- CaLa2Cu6 (space group P6/mmm): ML-r2SCAN meta-GGA estimated band gap 0.00 eV